PbFeO2 [I41cd] was studied in ML-r²SCAN+U, where its estimated band gap equals 0.90 eV. TaZn$_{2}$ [#139] was studied in ML-r2SCAN, where its estimated band gap equals 0.00 eV. Within ML-r2SCAN, BiGaNbO$_{6}$ [#149] is found to have an estimated band gap of 0.00 eV. Within ML-r2SCAN, Cr3Pd [Cmmm] is found to have an estimated band gap of 0.00 eV. Within ML-r²SCAN+rVV10, Tm4CoSe2Te [P2/m] (remark: 4f levels left out) is found to have an estimated band gap of 0.00 eV. Within ML-r2SCAN, Pt2RhSi [Amm2] is found to have an estimated band gap of 0.00 eV. Within ML-r2SCAN, Ba2Sr3Ca7 [P2/m] is found to have an estimated band gap of 0.00 eV. Ba$_{2}$Sc$_{2}$S$_{5}$ [#164] was studied in ML-r2SCAN, where its estimated band gap equals 1.63 eV.